# Values estimated by a neural network (not calculations)

Q: What does ML-HSE06 hybrid DFT give for the (121) facet of LuScS3 in Pnma, #62 (from the bulk band edges)?
A: The ionization energy is 6.7 eV.

Task: estimate the ML-HSE06 hybrid DFT result for the (001) surface of Bi2O3 in Pbcn (from the bulk band edges).
Answer: ionization energy 5.7 eV